# Values estimated by a neural network for possibly hypothetical materials (not simulated directly)

According to ML-PBEsol, Cr5Ni2B4Ru2 (Fmmm) has a room-temperature resistivity of 86 micro-ohm cm. At the ML-r2SCAN+rVV10 level, the (001) face of BiHf (P4/nmm) shows a vacuum work function of 4.36 eV. At the ML-r²SCAN level, TaHf4C5 (I4/m) shows a shear modulus μ of 214 GPa. According to ML-r²SCAN, the (10-12) surface of La3AgGeS7 (P63) has a γ_surf of 0.73 J/m². According to an ML model of a dielectric-dependent hybrid+SOC, β-Al1.25In0.25Ga0.5O3/β-Al0.75Ga1.25O3 on β-Al0.5Ga1.5O3(010) (remark: this method failed a lab check) has a valence band offset (β-Al1.25In0.25Ga0.5O3 relative to β-Al0.75Ga1.25O3) of -0.16 eV. At the ML model of a learned potential level, amorphous titanium yttrium scandium oxynitride (Y/(Ti+Y+Sc) = 0.26, Sc/(Ti+Y+Sc) = 0.23, N/(N+O) = 0.27) shows a density of 4.55 g/cm^3. According to ML-RPBE, the (0001) face of Nb3Pr9SBr18O13 (P63/m) has an OH adsorption energy (RPBE) of 0.96 eV. At the ML-r²SCAN level, the (111) face of Mn8NbSc3 (P1) shows a vacuum work function of 3.46 eV. At the ML-r2SCAN with HSE06's shift level, amorphous Hf46Ti33Lu21 oxide (remark: a learned potential made the glass; this method failed a lab check) shows an estimated Tauc band gap of 4.34 eV. According to ML-r²SCAN, an amorphous SiO2/HfO2 gate stack with 10.9×10¹⁴ cations/cm² in its 50% In–50% Y oxide dipole layer (remark: a learned potential made the glass; this method failed a lab check; the HfO2 is largely crystalline) has a ΔVt of -0.263 V. According to ML-r²SCAN, CaIn on amorphous Al2O3 with 7 O/nm² between them (remark: a learned potential made the glass; this method failed a lab check) has an effective work function of 3.74 eV. According to ML-r2SCAN+rVV10 with HSE06 band edges, the Zn (0001)–matlockite-structured LaOCl (001) interface has an electron barrier height of 1.71 eV. At the ML-r2SCAN with HSE06's shift level, amorphous La0.33Sr0.26Zr0.25Y0.16O1.495 (remark: a learned potential made the glass; this method failed a lab check) shows an estimated Tauc band gap of 5.07 eV. At the ML-r²SCAN level, the (2-1-16) face of Mn12TcAl6 (R-3) shows a γ_surf of 1.74 J/m². According to ML-r2SCAN+rVV10, ZrO2 (001) [P42/nmc] on top of ZnSe (110) [F-43m] (remark: this method failed a lab check) has a separation work of 0.54 J/m². At the ML-r²SCAN level, crystalline ScZrN2 on ZrO2 (remark: a learned potential made the glass) shows a work of adhesion W_ad for rigid separation of 2.40 J/m². According to ML-r2SCAN with hybrid band edges, the interface between SiO2 and InGaAs2 (remark: a learned potential made the glass; this method failed a lab check) has a conduction band offset (SiO2 minus InGaAs2) of 4.61 eV. According to an ML model of the study of adsorption in HSE06+D4 (starting from r2SCAN's structures), the (110) face of SnMgCuAgS4 (I-4) has a CO adsorption energy (HSE06+D4) of -0.85 eV. At the ML-r2SCAN with HSE06 band edges level, TaPt3 in contact with H-terminated diamond (110) (remark: this method failed a lab check) shows an electron barrier height of 4.91 eV. At the ML-r²SCAN level, crystalline NbMoN2 on Al2O3 (remark: a learned potential made the glass; this method failed a lab check) shows an effective work function of 3.56 eV. According to ML-r²SCAN, Li6MoO6 (R-3m) (at 300 K) has a lattice thermal conductivity κ_pure of isotopically pure material of 6.3 W m⁻¹ K⁻¹. According to ML-r2SCAN with HSE06 band edges, ZrC in contact with H-terminated diamond (110) (remark: this method failed a lab check) has an electron barrier height of 4.68 eV. According to ML-r²SCAN, crystalline VW on HfO2 (remark: a learned potential made the glass; this method failed a lab check) has an effective work function of 3.94 eV. According to ML-HSE06, the (0001) surface of Ag3Co(CN)6 (P-31m) (from the bulk band edges) has an ionization energy of 7.61 eV.